Learned estimates of DFT results.

According to ML-HSE06 hybrid DFT, In on Cd's site in CdGeO3 [R3c] (remark: further charges may be stable) has a (0/+1) CTL above the VBM of 2.80 eV.
At the ML-r2SCAN meta-GGA level, Sr3MoO6 [R-3] shows a conduction-band effective mass of 2.13 m0.
According to ML-r2SCAN meta-GGA, NiRu2Ge2 [P4/mbm] has an ωp of 3.50 eV.
According to ML-r2SCAN with hybrid band edges, SiO1.71N0.19 deposited on SiGe (remark: a learned potential made the glass; this method failed a lab check) has a conduction band offset (insulator relative to the semiconductor) of 3.45 eV.